Surrogate-model predictions

compound	space group	system	method	remark	result
Rh	Fm-3m	F migration by the interstitial mechanism, fcc	ML-predicted r2SCAN	-	migration barrier 0.85 eV
GaN	-	complex formed by phosphorus replacing gallium and fluorine at an interstitial site (P_Ga–F_i)	surrogate HSE06	-	association energy for (P_Ga–F_i)^-1 from P_Ga^0 + F_i^-1 (> 0 is attractive) 0.8 eV
monoclinic HfO2	P21/c	interstitial Cr next to interstitial Li	ML-HSE06	shallow levels aren't counted	(+1/0) donor level above the valence band 4.57 eV
AlN	-	complex formed by carbon replacing nitrogen and a nitrogen self-interstitial (C_N–N_i)	ML-predicted HSE06	shallow levels aren't counted	(+2/+1) double donor level above the valence band 1.57 eV
4H-SiC	P6_3mc	diffusion of the Bi_C-V_C complex, doubly positive	estimated HSE06	-	migration barrier 6.5 eV
beta-Ga2O3	C2/m	C on O's site next to Se on O's site	surrogate HSE06	shallow levels aren't counted	(+6/+4) transition level above the valence band 0.94 eV
monoclinic ZrO2	P21/c	Ta on Zr's site next to Ti on Zr's site	ML-estimated HSE06	shallow levels aren't counted	(+1/0) donor level above the valence band 3.51 eV
C	Fd-3m	Se on C's site next to interstitial C	surrogate HSE06	-	association energy for Fermi energy at mid-gap (> 0 is attractive) 4.34 eV